However they are worded, all statements below give machine-learned estimates of the named method's results, not calculations or measurements. Some random noise has been added.

Note on Ag(001) bonded to In2O3(0001) (corundum structure) with Cl at a dose of 3.2e14 cm^-2 in between (remark: this method failed a lab check: a work of adhesion's change between two substrates): work of adhesion (energy per area to part the interface into relaxed surfaces, leaving the impurity where the energy is lower) with ML-r2SCAN+rVV10 is 0.7 J/m².
If you need the pair binding energy (energy of the isolated neutral defects minus that of the neutral pair) for SiGe with Be substituting for Ge sitting right next to substitutional Pt on the Si site, ML-HSE06 gives 0.77 eV.
The ML-r2SCAN functional places the dopant segregation energy for an extra Ni atom between lattice sites where Hf3Si2 meets Si(111) (remark: an idealized interface) at -1.30 eV.
As for the Ti3Cu4 (relaxed from COD 1525233)/Ge(001) heterointerface hosting interstitial Cu (remark: an idealized interface), the energy of segregation (dopant at the optimal interface site minus dopant in the semiconductor) with ML-r2SCAN comes out at -1.62 eV.
The pair stabilization energy (energy saved by combining two neutral defects into a neutral complex) that ML-HSE06 assigns to Hf at a site normally held by In as a nearest neighbour of the Au_i defect in bixbyite In2O3 is about 0.3 eV.
For reference, the ML-HSE06 neutral complex binding energy for Sc at an interstitial site paired with a substitutional Mo atom at nearest-neighbour distance in silicon is 2.26 eV.
The binding energy (neutral pair relative to its separate neutral parts, positive if bound) that ML-HSE06 assigns to Br occupying one O site and Cr at an interstitial site in adjacent positions in the HfO2 (Pca21) lattice is -0.4 eV.
According to ML-HSE06, the pair binding energy (energy of the isolated neutral defects minus that of the neutral pair) for interstitial Pt with As substituting for Te as its nearest neighbour in ZnTe equals 1.6 eV.
If ML-HSE06 is used for a single Cl interstitial paired with the Sb-on-O substitution at nearest-neighbour distance in zircon, ZrSiO4 (remark: all defects neutral), the resulting pairwise binding energy is 2.7 eV.
If ML-r2SCAN is used for Au(001) bonded to IrO2(110) (rutile structure) with 3/4 ML of O in between (remark: not checked against measurements), the resulting relaxed adhesion energy (work per area to split the interface, minimized over which surface keeps the impurity) is about 1.5 J/m².
ML-r2SCAN predicts the segregation energy (minimum dopant energy over interface sites minus its energy within the semiconductor) for a single Bi atom replacing Ge sitting between the VSi2 film and the Ge(110) surface (remark: an idealized interface) to be -1.71 eV.
For reference, the ML-r2SCAN interface segregation energy (lowest-energy interface site minus semiconductor bulk site) for substitutional P on the Si site placed at the Ni3Ge (Cu3Au type)-on-Si(111) interface (remark: an idealized interface) is -0.24 eV.
Note that the ML-r2SCAN+rVV10 relaxed separation work for Cu(001) bonded to TiSi-ended Ti5Si3(10-11) (Mn5Si3 structure) with Cl at 1/4 monolayer coverage in between (remark: this method has passed no lab check, and failed one on pairs that react) is 1.2 J/m2.
This section concerns silicon with substitutional Ta on the Si site sitting right next to an interstitial F atom, whose pair dissociation energy (energy needed to split the neutral pair into isolated neutral defects) in ML-HSE06 is 2.4 eV.
System: a complex of Hf on the Al sublattice and Sb substituting for As at nearest-neighbour separation in zinc-blende AlAs (remark: all defects neutral); functional: ML-HSE06; pair binding energy: about 0.3 eV.
